Rough figures, taken from calculations and perturbed at random.

Our approximate r2SCAN meta-GGA estimate of the metastable transition level above valence band (+1/0) for Li on Ga's site next to a vacancy of N in wurtzite GaN (P63mc) is about 0.6 eV.
Applied to W on Hf's site in monoclinic HfO2 (P21/c) (remark: some electrons of W_Hf(-3) may be the host's own), approximate r2SCAN meta-GGA gives the metastable transition level above valence band (-2/-3) as about 4.32 eV.
This section concerns a N_{P}-Va_{P} pair in GaP (remark: N_P–v_P can rearrange into a lower defect), whose metastable transition level above valence band (+3/+2) in approximate r2SCAN meta-GGA is about 0.08 eV.
The metastable transition level above valence band (-1/-2) that approximate r2SCAN meta-GGA assigns to a La_{Zr}-Sr_{Hf} pair in HfZrO4 (No. 7, long-range-ordered alloy) is about 1.0 eV.
We consider Hf on Al's site next to interstitial H in wurtzite AlN (P63mc), for which the approximate HSE06 hybrid DFT metastable transition level above valence band (+1/0) is 0.81 eV.
